Machine-learning estimates, not calculations

When a film of SrSnO3(010) on SrBi2Ta2O9(100) is calculated with ML-estimated r2SCAN+rVV10, the work of separation is 1.76 J/m².
When a film of ZrSi(010) on SnO(001) is calculated with ML-estimated r2SCAN+rVV10 (remark: this method failed a lab check: work of separation), the work of separation is 1.36 J/m².
When P-6m2 MoC(10-10) on C2/m TaAs2(10-1) is calculated with ML-estimated r2SCAN+rVV10, the work of separation is 1.97 J/m².
We ran ML-estimated r2SCAN+rVV10 on the Al(001)–rock salt-type TaC(001) interface (remark: this method has passed no lab check, and failed one on pairs that react) and found that its work of separation is 1.73 J/m².
When a film of V3Sb(100) on ZnAl2S4(100) is calculated with ML-estimated r2SCAN+rVV10 (remark: this method failed a lab check: work of separation), the work of separation is 2.69 J/m².
We ran ML-estimated r2SCAN+rVV10 on a film of RbIO3(11-20) on LiC(011) and found that its work of separation is 0.64 J/m².
We ran ML-estimated r2SCAN+rVV10 on F-43m TmNiSb(100) on Fm-3m SrS(100) and found that its work of separation is 1.49 J/m².
We ran ML-estimated r2SCAN+rVV10 on a film of TbHg(100) on MgSe(100) (remark: this method failed a lab check: work of separation) and found that its work of separation is 1.26 J/m².
When I4/mmm Rb2HgO2(101) on I4/m CsAgO(110) is calculated with ML-estimated r2SCAN+rVV10, the work of separation is 0.46 J/m².
We ran ML-estimated r2SCAN+rVV10 on Cmcm Nb2B3(010) on Fm-3m Pt(111) and found that its work of separation is 5.37 J/m².
When P63/mmc Nb2AlC(10-10) on P6/mmm NbAu2(10-10) is calculated with ML-estimated r2SCAN+rVV10, the work of separation is 3.44 J/m².
When a film of Si(100) on Rb2Se3(010) is calculated with ML-estimated r2SCAN+rVV10, the work of separation is 0.82 J/m².
When a film of RuGa2(001) on AgI(111)A is calculated with ML-estimated r2SCAN+rVV10, the work of separation is 0.95 J/m².
We ran ML-estimated r2SCAN+rVV10 on a film of NiF2(110) on KBr(110) and found that its work of separation is 0.66 J/m².
When a film of TaSi2(0001) on TbAs(100) is calculated with ML-estimated r2SCAN+rVV10, the work of separation is 1.91 J/m².
When a film of Pd13Te3(100) on BaHCl(001) is calculated with ML-estimated r2SCAN+rVV10 (remark: this method failed a lab check: work of separation), the work of separation is 0.7 J/m².
When a film of Ti5Si4(101) on ScPt(110) is calculated with ML-estimated r2SCAN+rVV10, the work of separation is 2.97 J/m².
We ran ML-estimated r2SCAN+rVV10 on P6/mmm ThNi2(10-11) on Fm-3m Al(100) and found that its work of separation is 3.01 J/m².
When Pm-3m YPt3(100) on Pa-3 PdSb2(100) is calculated with ML-estimated r2SCAN+rVV10, the work of separation is 2.68 J/m².
We ran ML-estimated r2SCAN+rVV10 on Pnma IrGe(011) on Pnma YAlO3(001) (remark: this method failed a lab check: work of separation) and found that its work of separation is 1.28 J/m².
We ran ML-estimated r2SCAN+rVV10 on a film of LaNi2(100) on Ag2BaSnSe4(001) (remark: this method failed a lab check: work of separation) and found that its work of separation is 2.26 J/m².
We ran ML-estimated r2SCAN+rVV10 on a film of Pt3Ge2(001) on Nb3Au(111) and found that its work of separation is 3.96 J/m².
We ran ML-estimated r2SCAN+rVV10 on a film of MoP(10-10) on TaTe2(20-1) and found that its work of separation is 0.56 J/m².
When Fm-3m Cu(100) on P63/mmc Tl(10-11) is calculated with ML-estimated r2SCAN+rVV10, the work of separation is 1.81 J/m².
When Fm-3m HoS(100) on Fm-3m Co(100) is calculated with ML-estimated r2SCAN+rVV10, the work of separation is 2.11 J/m².
When a film of TiSb2(101) on Pd4Se(100) is calculated with ML-estimated r2SCAN+rVV10, the work of separation is 3.23 J/m².
We ran ML-estimated r2SCAN+rVV10 on a film of Ba2SnO4(001) on BaZnO2(01-12) and found that its work of separation is 0.79 J/m².
When Fm-3m Al(110) on C2/m In2Ge2O7(111) is calculated with ML-estimated r2SCAN+rVV10 (remark: this method failed a lab check: work of separation), the work of separation is 2.66 J/m².
When a film of TiAlN2(001) [rock salt (100)] on Cu3Ge(001) is calculated with ML-estimated r2SCAN+rVV10, the work of separation is 2.05 J/m².
When P4/mbm Hf3Ge2(100) on C2/m Lu2Si2O7(110) is calculated with ML-estimated r2SCAN+rVV10 (remark: this method failed a lab check: work of separation), the work of separation is 1.62 J/m².
When a film of Os(10-10) on K2Pt(111) is calculated with ML-estimated r2SCAN+rVV10 (remark: this method failed a lab check: work of separation), the work of separation is 1.8 J/m².
When a film of IrGe(101) on MoC(10-10) is calculated with ML-estimated r2SCAN+rVV10, the work of separation is 3.57 J/m².